Estimated by a model fitted to DFT

diamond-cubic germanium, interstitial manganese diffusion, 3+ charge state | surrogate r²SCAN | migration barrier: 0.67 eV